# A fitted model's guesses for materials that may not exist

ML-r²SCAN with HSE06 band edges gives a substitutional phosphorus impurity at the silicon site (PSi) in Zn2SiO4 (I-42d, tetragonal) (remark: further charges may be stable) a transition level above valence band (0/-1) of 4.99 eV.
ML-r²SCAN gives the (113) face of SnPd6Zr (P4/mmm, tetragonal) a work function of 4.54 eV.
ML-r²SCAN gives HfLa3Ba7B3O18 (Pc, monoclinic) (temperature: 300) a mean lattice thermal conductivity with one isotope of each element at 300 K by the Boltzmann equation in r2SCAN of 0.89 W/(m K).
ML-r²SCAN predicts that PdNi2La (R-3m, rhombohedral) has a plasma frequency of 2.93 eV.
ML-r²SCAN+rVV10 with HSE06 band edges gives the cubic PbTe (100)/orthorhombic LaYO3 (110) heterointerface a valence offset (film less substrate) of 2.20 eV.
ML-r²SCANh gives GaZr11Si24 (P1, triclinic) a formation energy of -0.59 eV/atom.
an ML model of a dielectric-dependent hybrid + SOC predicts that the interface of LaAl0.75Ga0.25O3 with LaAl0.5In0.5O3, strained to SrZrO3 (001) (remark: this method failed a lab check) has an electron barrier from the first layer into the second of 0.58 eV.
ML-r²SCAN predicts that the (010) face of Sn2Ti5Ba (Immm, orthorhombic) has a work function of 3.29 eV.
ML-r²SCAN predicts that CaHf4V6O24 (R-3, rhombohedral) has an electron effective mass of 3.1 m_e.
ML-r²SCAN+U predicts that the (01-18) face of Sr2SOsO6 (R-3, rhombohedral) has an ionization potential of 4.26 eV.
ML-HSE06 predicts that the (331) face of PtRb2Cl6 (Fm-3m, cubic) (from the bulk band edges) has an ionization potential of 7.96 eV.
ML-r²SCAN predicts that the (001) face of NiNa (P2_1/m, monoclinic) has a work function of 2.61 eV.